About these data: all values are estimated by a machine-learned model of the named method and are neither calculated nor measured. Some random noise has been added.

According to ML-r2SCAN, the interface segregation energy for one Ru atom in an interstitial position at the buried interface of LaH2-covered Si(111) (remark: an idealized interface) equals -1.2 eV.
The short answer is that the ML-HSE06 association energy (energy released on pairing, with all species neutral) for the Br_O substitutional defect in the first coordination shell of the Pd_i defect in TiO2 (I41/amd) is -0.12 eV.
System: an extra Co atom between lattice sites at the interface of SiGe(001) with an overlayer of LuSi (remark: an idealized interface); functional: ML-r2SCAN; energy of segregation (dopant at the optimal interface site minus dopant in the semiconductor): -1.5 eV.
If ML-r2SCAN+rVV10 is used for the CuAu(101)/Cu2O(111) (cuprite structure) interface after the addition of 7.5 P atoms per square nanometre (remark: this method failed a lab check: a work of adhesion's change between two substrates), the resulting work of separation (relaxed separated slabs minus the joined interface, per unit area, with the impurity on its preferred side) is 1.59 J/m2.
What does ML-r2SCAN give for the bulk-to-interface segregation energy of the amorphous Sc0.6La0.4O1.5/Si(001) heterointerface hosting a single Ag interstitial (remark: an idealized interface; a learned potential made the glass)? -1.7 eV.
For reference, the ML-HSE06 defect-pair binding energy for interstitial C and one Na atom in place of a host Ge atom side by side in SiGe (remark: all defects neutral) is 3.2 eV.
System: an interstitial Ti atom adjacent to one Ge atom in place of a host Al atom in LaAlO3; functional: ML-HSE06; defect binding energy (pair and separate parts all uncharged, positive means bound): 0.13 eV.
For a system consisting of an overlayer of CuZn(110) on Sr2TiO4(001) (K2NiF4 structure) with 4.4 atoms/nm² of S at the buried interface (remark: this method failed a lab check: a work of adhesion's change between two substrates), the ML-r2SCAN+rVV10 relaxed separation energy per unit area is 0.63 J/m².
For a film of Cu(111) on tugarinovite-type MoO2(010) with Si at 7.4 atoms per nm² at the interface (remark: not checked against measurements), the ML-r2SCAN relaxed adhesion energy (work per area to split the interface, minimized over which surface keeps the impurity) is 1.1 J/m2.
Based on ML-HSE06, the interstitial-to-cluster binding energy for the complex formed when O at an interstitial site joins a single N3V defect in Ge (Fd-3m) (remark: all defects neutral) is estimated at 0.8 eV.
This section concerns the B_i defect at the interface of SiGe(001) with an overlayer of Mo2C (remark: an idealized interface), whose interface segregation energy (lowest-energy interface site minus semiconductor bulk site) in ML-r2SCAN is -3.2 eV.
The short answer is that the ML-HSE06 defect-pair binding energy for the nearest-neighbour pair of Mn at a site normally held by Si and the Sn_Si substitutional defect in hafnon, HfSiO4 (remark: all defects neutral) is 0.9 eV.
